Estimates from a network trained on simulations.

At the ML-DFT (r2SCAN) level, CsLiGe6Sb2Se10 [R3m] shows an electronic dielectric permittivity ε_el (r2SCAN meta-GGA) of 13.

At the ML-DFT (r2SCAN) level, hexagonal Mg3O4Sr [P-62c] shows an electronic dielectric permittivity ε_el (r2SCAN meta-GGA) of 3.2.

At the ML-r2SCAN and r2SCAN+rVV10 level, Ag2MgSiTe4 [P31] shows a high-frequency dielectric constant of 8.0.

At the ML-r2SCANh level, monoclinic InLu4Na2O9Rb [P2] shows a high-frequency dielectric constant of 3.4.

At the ML-DFT (r2SCAN) level, Ba3Na4Li2Si3S12 [Fm-3m] shows an electronic dielectric permittivity ε_el (r2SCAN meta-GGA) of 4.1.

According to ML-DFT (r2SCAN), hexagonal CsF6Ga3O6Se2 [P63mc] has an electronic dielectric permittivity ε_el (r2SCAN meta-GGA) of 2.6.

According to ML-DFT (r2SCAN), triclinic Ba3O11Te4 [P-1] has a high-frequency dielectric constant of 3.6.

According to ML-DFT (r2SCAN), monoclinic MgO32Si16 [P2/m] has a high-frequency dielectric constant of 2.3.

At the ML-DFT (r2SCAN) level, MgCd2Se2SO12 [C2/c] shows a high-frequency dielectric constant of 3.0.

According to ML-hybrid DFT (HSE06), tetragonal MgO16P2Te4 [I-42m] has a high-frequency dielectric constant of 3.7.

According to ML-DFT (r2SCAN), orthorhombic MgTe2Zn [Pna21] has an electronic dielectric permittivity ε_el (r2SCAN meta-GGA) of 6.1.

At the ML-hybrid DFT (HSE06) level, Tm2Si2O7 [Fd-3m] shows a high-frequency dielectric constant of 3.6.